Calculated results with some random noise added

approximate HSE06 run on 4H-SiC, nearest-neighbor pair of a C_i interstitial and substitutional Ge on the Si sublattice finished: 0/-1 charge-state transition energy above the VBM = 2.17 eV
approximate HSE06 run on molybdenite (MoS2) (P63/mmc), vacancy of Mo next to interstitial H (remark: v_Mo–H_i(-3) may not be converged) finished: pair binding energy at total charge -3 = 2.12 eV
approximate r2SCAN run on Ga2O3, +4 state of Sn on interstitial sites, β-phase (remark: r2SCAN's barrier changed by +0.36 eV from the smaller supercell to the larger, so it may not be converged in the cell's size; In r2SCAN a form with the displaced host atom further from the guest, or the host further rearranged, lies up to 0.5 eV below the lowest compact form) finished: migration barrier (along [0 0 1]) = 0.72 eV
approximate HSE06 run on α-quartz SiO2, F at an interstitial site in the first coordination shell of a single B atom replacing Si (remark: B_Si–F_i(0) can rearrange into a lower defect; B_Si–F_i can rearrange into a lower defect; F_i can rearrange into a lower defect) finished: neutral-state association energy = 2.87 eV